Surrogate-model predictions

monoclinic HfO2 [P21/c], single C interstitial as a nearest neighbour of substitutional Ta on the Hf site; surrogate HSE06 (remark: shallow levels aren't counted); depth of the -1/-2 level below the CBM 0.78 eV
rhombohedral LaAlO3, La occupying one O site paired with the Be-on-Al substitution at nearest-neighbour distance; ML-HSE06 (remark: shallow levels aren't counted); transition level below conduction band (+4/+2) 2.76 eV
α-quartz SiO2, nearest-neighbor pair of an extra, interstitial Cu atom and interstitial Cu; ML-estimated HSE06 (remark: shallow levels aren't counted); charge transition level (+3/+2) below the conduction band minimum 6.88 eV
4H-SiC [P63mc], S_Si substitutional defect with As substituting for Si as its nearest neighbour; ML-estimated HSE06 (remark: shallow levels aren't counted); ε(+3/+2) measured down from the conduction band edge 1.88 eV
wurtzite AlN, Cl on the N sublattice and the Si_Al substitutional defect side by side; ML-HSE06 (remark: shallow levels aren't counted); CBM-referenced depth of ε(+1/0) 0.29 eV
ZB GaAs, nearest-neighbor pair of a Li_i interstitial and a Ti_Ga substitution; estimated HSE06 (remark: shallow levels aren't counted); ε(+2/+1) measured down from the conduction band edge 1.01 eV
diamond (C), 1NN complex of a single O atom replacing C with one C atom in an interstitial position; estimated HSE06 (remark: shallow levels aren't counted); -1/-2 transition level relative to the CBM (downward) 0.17 eV
β-Si3N4, Be at a site normally held by Si immediately neighbouring the C_N substitutional defect; ML-predicted HSE06 (remark: shallow levels aren't counted); depth of the +3/+2 level below the CBM 5.31 eV
θ-Al2O3, complex of iron at an aluminum site and phosphorus replacing an oxygen atom; ML-estimated HSE06 (remark: shallow levels aren't counted); transition level below conduction band (0/-1) 3.15 eV
Hf0.5Zr0.5O2 in hafnia's polar orthorhombic form, with Hf and Zr in alternate (001) planes, Li on Hf's site next to W on Hf's site; ML-predicted HSE06 (remark: shallow levels aren't counted); -2/-3 transition level relative to the CBM (downward) 1.53 eV
zinc-blende ZnS, Li at a site normally held by Zn in the first coordination shell of Cu at a site normally held by Zn; ML-HSE06 (remark: shallow levels aren't counted); 0/-1 level below the conduction band minimum 2.89 eV
crystalline InGaZnO4, with Ga and Zn ordered in rows, single Si atom replacing Ga next to substitutional Be on the In site; ML-predicted HSE06 (remark: shallow levels aren't counted); transition level below conduction band (+1/0) 2.45 eV